Surrogate-model predictions

{"compound": "monoclinic HfO2", "space_group": "P21/c", "system": "one Sr atom in place of a host Hf atom adjacent to the Te-on-O substitution", "method": "estimated HSE06", "binding energy (positive if they attract) (Sr_Hf(-2) + Te_O(0) → Sr_Hf–Te_O(-2)) [eV]": 0.74}
{"compound": "wurtzite GaN", "space_group": "P63mc", "system": "Re_Ga substitutional defect as a nearest neighbour of a single C atom replacing Ga", "method": "ML-estimated HSE06", "binding energy (Fermi level at mid-gap) [eV]": 0.24}
{"compound": "α-Al2O3", "system": "Cl at an interstitial site adjacent to Ag at a site normally held by Al", "method": "ML-HSE06", "binding energy of the pair in charge state -2 [eV]": 0.68}
{"compound": "4H-SiC", "space_group": "P63mc", "system": "Cl on the C sublattice paired with the N interstitial at nearest-neighbour distance", "method": "ML-estimated HSE06", "energy released by the reaction Cl_C(+2) + N_i(0) → Cl_C–N_i(+2) [eV]": 2}
{"compound": "diamond cubic Si", "space_group": "Fd-3m", "system": "F atom occupying a Si site next to a C interstitial", "method": "surrogate HSE06", "binding energy associated with F_Si(+1) + C_i(0) → F_Si–C_i(+1) [eV]": 3.3}